{"compound": "amorphous Ga29Sb12Se59", "method": "ML-r2SCAN+D3", "remark": "a learned potential made the glass", "predicted gap without tail states [eV]": 1.86}
{"compound": "amorphous P69H31 at 1.688 g/cm³", "method": "ML-r2SCAN+rVV10", "remark": "a learned potential made the glass", "Young's modulus [GPa]": 27.6}
{"compound": "TaNa2O3(121)", "space_group": "Immm", "method": "ML-r²SCAN", "surface energy [J/m2]": 0.63}
{"compound": "amorphous P55Sc23Ti22", "method": "ML-r²SCAN", "remark": "a learned potential made the glass; the modulus is about 15% above a fully relaxed glass's", "Young's modulus [GPa]": 113}
{"compound": "cubic KCl(100) grown on hexagonal AgCoO2(0001)", "method": "ML-r2SCAN+rVV10 with HSE06 band edges", "valence offset (film less substrate) [eV]": -3.27}
{"compound": "As2BaU2S7", "space_group": "R3", "method": "ML-r2SCAN+rVV10", "energy of formation [eV/atom]": -1.35}
{"compound": "Mo2Pb3O10", "space_group": "P1", "method": "ML-r2SCAN+U", "hole mass [m_e]": 4.0}
{"compound": "RbOH·H2O", "space_group": "Cmc21", "system": "iodine-on-oxygen substitution (I_O), at the chemical potential limit most favorable to the defect", "method": "ML-r2SCAN with HSE06 band edges", "remark": "further charges may be stable", "formation energy with Fermi level in mid gap [eV]": 1.89}
{"compound": "PuS", "space_group": "R-3m", "method": "ML-r²SCAN", "predicted band gap [eV]": 0.00}
{"compound": "amorphous 49TiO2-37GeO2-14ZrO2 (mol%)", "method": "ML-r2SCAN+rVV10", "remark": "a learned potential made the glass", "formation energy [eV/atom]": -2.75}
{"compound": "Hf2Se4C3Te3", "space_group": "C2/c", "method": "ML-r²SCAN", "energy of formation [eV/atom]": -0.47}
{"compound": "GaP/Al0.125Ga0.875As heterojunction, pseudomorphic on AlP(001)", "method": "ML-HSE06 + spin-orbit coupling", "remark": "this method failed a lab check", "electron barrier from the first layer into the second [eV]": 0.00}
{"compound": "CuRh5Ni6", "space_group": "Cmmm", "method": "ML-r²SCAN", "energy of formation [eV/atom]": 0.04}
{"compound": "LaCsSiS4", "space_group": "P21/m", "method": "ML-r2SCAN+rVV10", "hole mass [m_e]": 1.26}
{"compound": "HfScC2N5", "space_group": "P-1", "system": "nitrogen self-interstitial (N_i)", "method": "ML-HSE06", "remark": "further charges may be stable", "transition level above valence band (0/-1) [eV]": 1.72}
{"compound": "Bi2AsTe2SI3", "space_group": "P3m1", "method": "ML-r²SCAN", "mean electron mass [m_e]": 0.272}
{"compound": "Pt9TaY2", "space_group": "P4/mmm", "method": "ML-r²SCAN", "plasma frequency [eV]": 3.21}
{"compound": "BeGe2P2", "space_group": "P212121", "system": "vacancy on the beryllium sublattice (V_Be)", "method": "ML-HSE06", "remark": "further charges may be stable", "transition level above valence band (0/-1) [eV]": 0.25}
{"compound": "C12H16CoN6O2S2", "space_group": "P-1", "system": "neutral vacancy on the carbon sublattice (V_C), C-rich", "method": "ML-r²SCAN", "defect formation energy [eV]": 0.20}
{"compound": "AgTaO3/KSbO3 heterojunction, pseudomorphic on PbSnO3(001)", "method": "an ML model of a dielectric-dependent hybrid + spin-orbit coupling", "remark": "this method failed a lab check", "electron barrier from the first layer into the second [eV]": -2.60}
{"compound": "Pd8Mg2As", "space_group": "P4/mmm", "method": "ML-r²SCAN", "plasma frequency [eV]": 4.25}
{"compound": "SrV2S6", "space_group": "C2/m", "system": "vacancy on the vanadium sublattice (v_V)", "method": "ML-r2SCAN+rVV10 with HSE06 band edges", "remark": "further charges may be stable", "transition level above valence band (+1/0) [eV]": 0.67}
{"compound": "SnSbAs(101)", "space_group": "P4/nmm", "method": "ML-r²SCAN", "surface energy [J/m2]": 0.35}
{"compound": "CrCsCl3", "space_group": "C2/c", "method": "ML-HSE06", "electronic permittivity": 2.97}
{"compound": "Bi2S6O21", "space_group": "P-1", "system": "carbon-on-oxygen substitution (C_O), at the chemical potential limit most favorable to the defect", "method": "ML-r2SCAN with HSE06 band edges", "remark": "further charges may be stable", "formation energy with Fermi level in mid gap [eV]": 4.22}
{"compound": "rhombohedral NaInSe2(10-14)/orthorhombic CsPbBr3(010) interface", "method": "ML-r2SCAN+rVV10", "remark": "this method failed a lab check", "work of separation [J/m²]": 0.51}
{"compound": "Sn2ZrO6(010)", "space_group": "Pbcn", "method": "ML-r2SCAN+rVV10", "ionization energy [eV]": 7.34}
{"compound": "amorphous 41La2O3-36Ta2O5-23Al2O3 (mol%)", "method": "ML-r²SCAN", "remark": "a learned potential made the glass", "predicted gap with tail states [eV]": 4.11}
{"compound": "amorphous Sb34Ge18Ga8S40", "method": "ML-r2SCAN+D3", "remark": "a learned potential made the glass", "formation energy [eV/atom]": -0.18}
{"compound": "amorphous Sc0.52Ga0.48O0.846N0.436", "method": "an ML model of a learned potential", "density [g/cm³]": 4.20}
{"compound": "CaCdAlSiAs", "space_group": "P3m1", "system": "Al on Si's site", "method": "ML-r2SCAN with HSE06 band edges", "remark": "further charges may be stable", "transition level above valence band (0/-1) [eV]": 0.05}
{"compound": "Rb2Te3", "space_group": "Cmc21", "system": "temperature: 300 K", "method": "ML-r2SCAN+rVV10", "isotopically pure lattice thermal conductivity [W/(m K)]": 0.55}